# Values estimated by a neural network for materials that may not exist (not calculations)

[ML-r²SCAN] AuNi2Mg2Sc5 [P4/mbm]: E_form = -0.37 eV per atom